Machine-learning estimates, not calculations

According to ML-predicted r²SCAN+rVV10, a TaB₂ (10-12) [P6/mmm]/Tl (10-10) [P6₃/mmc] stack has a work of separation of 1.96 J/m^2.
According to ML-predicted r²SCAN+rVV10, a TaN (10-10) [P-6m2]/TbMg (100) [Pm-3m] stack has a work of separation of 2.99 J/m^2.
At the ML-predicted r²SCAN+rVV10 level, a Ti (10-11) [P6₃/mmc]/ZrGe₂ (021) [Cmcm] stack shows a work of separation of 3.72 J/m^2.
According to ML-predicted r²SCAN+rVV10, P63/mmc Hf(0001) on Cmcm ZrSi(111) has a work of separation of 3.29 J/m^2.
At the ML-predicted r²SCAN+rVV10 level, the Ti (0001)–ZnTiO₃ (0001) interface (remark: this method failed a lab check: a work of adhesion's change between two substrates) shows a work of separation of 2.41 J/m^2.
At the ML-predicted r²SCAN+rVV10 level, a TiGe₂ (111) [Fddd]/HoTl (110) [Pm-3m] stack shows a work of separation of 2.04 J/m^2.
According to ML-predicted r²SCAN+rVV10, a Co (100) [Fm-3m]/GaN (10-10) [P6₃mc] stack (remark: this method failed a lab check: work of separation) has a work of separation of 2.39 J/m^2.
At the ML-predicted r²SCAN+rVV10 level, Cmcm TaB(001) on Pbcn W2C(101) shows a work of separation of 5.34 J/m^2.
According to ML-predicted r²SCAN+rVV10, a MgPd (100) [Pm-3m]/Ru (0001) [P6₃/mmc] stack has a work of separation of 3.45 J/m^2.
According to ML-predicted r²SCAN+rVV10, P4/nmm LiOH(001) on P63mc GaN(10-10) has a work of separation of 0.79 J/m^2.
At the ML-predicted r²SCAN+rVV10 level, a K₃Bi (0001) [P6₃/mmc]/CoO (100) [Fm-3m] stack shows a work of separation of 0.49 J/m^2.
At the ML-predicted r²SCAN+rVV10 level, a BeTe (111)A [F-43m]/Ag₂BaGeS₄ (100) [I-42m] stack shows a work of separation of 1.08 J/m^2.
According to ML-predicted r²SCAN+rVV10, a Cd (10-10) [P6₃/mmc]/CaCd₂As₂ (0001) [P-3m1] stack (remark: this method failed a lab check: work of separation) has a work of separation of 0.83 J/m^2.
At the ML-predicted r²SCAN+rVV10 level, the V (110)–SrF₂ (110) interface (remark: this method failed a lab check: a work of adhesion's change between two substrates) shows a work of separation of 0.84 J/m^2.
At the ML-predicted r²SCAN+rVV10 level, a Co (100) [Fm-3m]/NiAs (10-10) [P6₃/mmc] stack shows a work of separation of 2.79 J/m^2.
According to ML-predicted r²SCAN+rVV10, a Fe₂B (101) [I4/mcm]/CaMg₂As₂ (10-11) [P-3m1] stack (remark: this method failed a lab check: work of separation) has a work of separation of 1.38 J/m^2.
According to ML-predicted r²SCAN+rVV10, R-3m HgIn(01-12) on R-3m Ba2PCl(10-14) (remark: this method failed a lab check: work of separation) has a work of separation of 0.95 J/m^2.
According to ML-predicted r²SCAN+rVV10, a BaSiF₆ (11-20) [R-3m]/Ba₂NF (0001) [R-3m] stack has a work of separation of 0.73 J/m^2.
According to ML-predicted r²SCAN+rVV10, R-3m BaSiF6(10-10) on F-43m BeS(100) has a work of separation of 0.57 J/m^2.
At the ML-predicted r²SCAN+rVV10 level, Cmcm CrB(010) on Pm-3m FeRh(100) shows a work of separation of 6.83 J/m^2.
At the ML-predicted r²SCAN+rVV10 level, a LaZn₅ (10-10) [P6/mmm]/CuGaSe₂ (103) [I-42d] stack (remark: this method failed a lab check: work of separation) shows a work of separation of 1.91 J/m^2.
At the ML-predicted r²SCAN+rVV10 level, a Pt₃Si (110) [C2/m]/Ga₂O₃ (01-12) [R-3c] stack (remark: this method failed a lab check: work of separation) shows a work of separation of 2.08 J/m^2.
At the ML-predicted r²SCAN+rVV10 level, a Ni (100) [Fm-3m]/SrO (100) [Fm-3m] stack (remark: this method failed a lab check: work of separation) shows a work of separation of 0.94 J/m^2.
At the ML-predicted r²SCAN+rVV10 level, a Nb₂AlC (0001) [P6₃/mmc]/RuAl (111) [Pm-3m] stack shows a work of separation of 5.34 J/m^2.